Estimates for ideal, clean interfaces

According to ML-predicted r2SCAN+rVV10, HoTl(100) covered by W2B(101) has a W_sep of 3.84 J/m2.

According to ML-predicted r2SCAN+rVV10, a RuAl(110)/rutile-type MgF2(101) stack (remark: this method failed a lab check: a work of adhesion's change between two substrates) has a W_sep of 0.63 J/m2.